Machine-learning estimates, not calculations

[estimated r2SCAN+rVV10] TaC (100) on an AlF₃ (011̄2) substrate (remark: this method failed a lab check: work of separation): separation work = 0.55 J m⁻²
[estimated r2SCAN+rVV10] RuO₂ (110) on an AgScO₂ (011̄2) substrate (remark: this method failed a lab check: work of separation): separation work = 1.81 J m⁻²